Machine-learning estimates, not calculations

{"formula": "I4/mmm Mn3Ga(001) on Pnma NdGaO3(001)", "xc": "surrogate r2SCAN+rVV10", "remark": "this method failed a lab check: work of separation", "work of separation (WoS) [J/m²]": 2.02}
{"formula": "hexagonal WSe₂(0001)/orthorhombic CsCuO(110)", "xc": "surrogate r2SCAN+rVV10", "work of separation (WoS) [J/m²]": 0.27}
{"formula": "L12 CuAu₃(111)/tetragonal Ta₅Ge₃(110)", "xc": "surrogate r2SCAN+rVV10", "work of separation (WoS) [J/m²]": 3.64}
{"formula": "P63/mmc PdTe(10-10) on Fm-3m Cu(111)", "xc": "surrogate r2SCAN+rVV10", "work of separation (WoS) [J/m²]": 1.84}
{"formula": "hexagonal Pt₂Ge(101̄0)/hexagonal Ti₃Se₄(101̄0)", "xc": "surrogate r2SCAN+rVV10", "work of separation (WoS) [J/m²]": 1.93}
{"formula": "Sn(100)/Ti-terminated Ti₃AlC₂(0001)", "xc": "surrogate r2SCAN+rVV10", "remark": "this method has passed no lab check, and failed one on pairs that react", "interfacial cleavage energy [J/m²]": 3.28}
{"formula": "Pbca PdSe2(001) on P-1 Nb2Se9(010)", "xc": "surrogate r2SCAN+rVV10", "work of separation (WoS) [J/m²]": 0.35}
{"formula": "cubic Ir(111)/cubic Ca₃BiN(100)", "xc": "surrogate r2SCAN+rVV10", "remark": "this method failed a lab check: work of separation", "work of separation (WoS) [J/m²]": 2.05}